Learned estimates of DFT results for known or invented materials (not first-principles results):

Calculations on Ga1 In2 Mg1 (Amm2, no. 38) with ML-r²SCAN yield a predicted band gap of 0.00 eV.
Calculations on a dilute Ge solute in Ag (Fm-3m) with ML-r²SCAN yield an enthalpy of solution from the pure element of 0.46 eV.